Approximate values: calculated results with some random noise added.

For reference, the approximate r2SCAN E(impurity in Si₀.₅Ge₀.₅) − E(impurity in Si) for the Si₀.₅Ge₀.₅/Si(001) interface containing Li interstitials (2D concentration of 1.69×10¹⁴ atoms per cm²) (remark: the alloy is an ordered stand-in) is about 0.04 eV.
Evaluating the Em (3D) for Nᵢ migration in aluminum arsenide (AlAs) (q = 0, unpaired electrons: 1) with approximate HSE06 gives about 1.9 eV.
If you need the segregation energy relative to the bulk for the Ge-site Ga impurity in an a-Ti₀.₅₀(Si,Ge)0.50 film contacting Si₀.₅Ge₀.₅ (site 1 of sample 13, coordination shell of 5 Ti and 1 Ge), approximate r²SCAN (VASP, unrelaxed, k points: 2) gives -0.56 eV.
This section concerns As_Si at the a-Co₀.₅₀Si₀.₅₀/Si contact (plane 4, site 1, 4 Si neighbours, sample 1), whose segregation energy relative to the bulk in approximate r²SCAN (VASP, unrelaxed, cells: 2, k points: 3, spin: False) is about -0.99 eV.
For the Se_Ge defect at film site 10 of the a-Ti₀.₅₀(Si,Ge)0.50/Si₀.₅Ge₀.₅ contact (coordinated by 6 Ti and 1 Ge, wide sample 3), we find the approximate r²SCAN (VASP, relaxed) segregation energy relative to the bulk to be about -2.6 eV.
If you need the dopant energy on the N sublattice deep inside GaN, relative to the primary interface site for interfacial N-site As in the Al₀.₂₅Ga₀.₇₅N/GaN(0001) heterostructure (2D concentration of 2.85×10¹⁴ atoms per cm²), approximate r2SCAN gives about 0.0 eV.
Approximate HSE06 | the (Sn_Ge–C_Ge) defect complex in germanium (Ge) | binding energy for neutral defects (positive = bound) | 0.00 eV
For the (V_Ge–B_Ge) defect complex in zincblende Si₀.₅Ge₀.₅ (modeled as an ordered alloy) (remark: B_Ge–v_Ge(-2) can rearrange into a lower defect; B_Ge–v_Ge(-3) can rearrange into a lower defect; at or just beyond a band edge in HSE06), the (2-/3-) CTL above the VBM expected from approximate r2SCAN is 1.40 eV.
Note that the approximate HSE06 metastable (2+/1+) CTL below the CBM for the (V_N–C_N) defect complex in gallium nitride (GaN) is 2.37 eV.
For the metastable (5-/6-) CTL above the VBM of the (V_O–V_Hf) defect complex in ordered Hf₀.₅Zr₀.₅O₂ (Pc, modeled as an ordered alloy) (remark: v_Hf–v_O(-6) may not be converged), approximate r2SCAN yields about 4.9 eV.
The approximate r2SCAN functional places the 3D migration energy Em (upper bound) for vacancy-mediated calcium diffusion on the beryllium sublattice in wurtzite beryllium oxide (q = -2) at 3.04 eV.
Method: approximate r²SCAN+rVV10 with HSE06 band edges; property: valence band offset of GaSe with respect to PtSeS; structure: a PtSeS/GaSe heterobilayer (remark: this method failed a lab check: barrier for holes); value: 0.36 eV.
The approximate r2SCAN number for the acceptor ionization energy (0/1-) of In on Si's site next to a vacancy of Si in diamond cubic Si (Fd-3m) is about 0.5 eV.
Density functional theory with approximate r²SCAN+rVV10 with HSE06 band edges puts the conduction band offset of Mo₀.₇₅W₀.₂₅Te₂ with respect to WTeS for a W₀.₂₅Mo₀.₇₅Te₂/WTeS heterobilayer at about 0.42 eV.
What does approximate r2SCAN give for the dopant segregation energy (interface minus Si bulk) of an interfacial Ga_Ge or Ga_Si defect in the Ge/Si(111) heterostructure (2D concentration of 1.95×10¹⁴ atoms per cm²)? about -0.50 eV.
When Si migration by the vacancy mechanism in Ge (Fd-3m, diamond-cubic, on Ge's site, paired with a vacancy of Ge, charge -2, unpaired electrons: 2) (remark: The lowest form has the vacancy as far from the guest as the definition allows, so they may repel, and be kept together only by the definition; At the lowest form or the saddle a carrier is only weakly bound, and spreads over much of the supercell; If the spin changes on the way, to 0 unpaired electrons, the barrier in r2SCAN could be as low as 0.39 eV; If the spin changes on the way, to 0 unpaired electrons, the barrier in HSE06 could be as low as 0.41 eV) is treated with approximate r2SCAN, the Em (3D) is about 0.7 eV.
